CaZnSb2 (Pnma); ML-HSE06; estimated band gap: 0.00 eV
Hf6As6PbO29 (P6222); ML-evGW0; estimated band gap: 5.56 eV
Sr3BeSnB2As6 (I-4); ML-DD-RSH-CAM with spin-orbit coupling; estimated band gap: 1.10 eV
CsRbTiHF7 (P21/c); ML-HSE06; estimated band gap: 7.09 eV
MnZn3Se4 (I-42m); ML-HSEsol; estimated band gap: 2.44 eV
SmBiO2Br2 (P4mm); ML-evGW0 (remark: 4f levels left out); estimated band gap: 3.91 eV
In2SiSe (I-42d); ML-HSE06; estimated band gap: 1.09 eV
Ga3Mo2S7 (P-6); ML-GW (G0W0 from HSE06); estimated band gap: 2.15 eV
LiSi6AsSe3S8 (Pm); ML-HSE06; estimated band gap: 3.11 eV
double perovskite NaLa2TaO6; ML-HSE06; estimated band gap: 5.85 eV
Hf2V3Co (P-421m); ML-HSE06; estimated band gap: 0.00 eV
NaCa2ReO6 (P21/c); ML-HSE06; estimated band gap: 3.66 eV
BiZn6IO12 (R-3); ML-HSE06; estimated band gap: 2.10 eV
KNaSe2O7 (P-1); ML-HSE06; estimated band gap: 5.39 eV
K2CeO3 (C2/c); ML-GW (G0W0 from r2SCAN); estimated band gap: 4.92 eV
K2InGaTe4 (I-42m); ML-HSE06; estimated band gap: 1.58 eV
Na3Li3Mg2H10 (Cmcm); ML-HSE06; estimated band gap: 4.52 eV
TlCrTeO6 (Pc); ML-HSE06; estimated band gap: 1.51 eV
Cs2UTe3O12 (R-3m); ML-HSE06; estimated band gap: 0.00 eV
YSc2In3Te6 (C2/m); ML-HSE06; estimated band gap: 0.15 eV
LiYbGaF6 (P-31c); ML-HSE06; estimated band gap: 1.47 eV
Rb2BiScO4 (C2); ML-HSE06; estimated band gap: 3.68 eV
LiCaGaH6 (P-31c); ML-HSE06; estimated band gap: 3.60 eV
Cu6Zn5Ge (P2/m); ML-HSE06; estimated band gap: 0.00 eV